{"compound": "Ti2SrO2", "space_group": "No. 141", "method": "ML-PBE0, of the electrons alone, at long wavelengths", "birefringence": 0.457}
{"compound": "SnNb3GeTeCl11", "space_group": "No. 3", "method": "ML-DFT-HSE06", "birefringence": 0.297}
{"compound": "Mg2Ag3PdI5F6", "space_group": "Cmcm", "method": "ML-DFT-r2SCAN", "birefringence": 0.992}
{"compound": "TaBiSe4", "space_group": "No. 15", "method": "ML-DFT-HSE06", "birefringence": 0.964}